Surrogate-model predictions

Compound; Functional; Remark; Work of separation [J/m²]
rhombohedral ZrCl2 (0001) covered by β-Ta2N (0001); estimated r2SCAN+rVV10; this method failed a lab check: work of separation; 0.27